Approximate values from a learned model for known or invented materials (not calculations).

Calculations on the ErAu/AlGaN2(0001) metal-semiconductor junction with ML-r²SCAN yield an interface energy of 0.5 J/m². Calculations on Ni3Sn4 on GaSb(110) with ML-r²SCAN yield an interface energy of 0.7 J/m². With ML-r²SCAN, we obtain for the Nb2AlC/β-Ga2O3(100) metal-semiconductor junction an interface energy of -1.3 J/m². With ML-r²SCAN, we obtain for the ScNi2/InGaAs2(001) metal-semiconductor junction an interface energy of 0.1 J/m².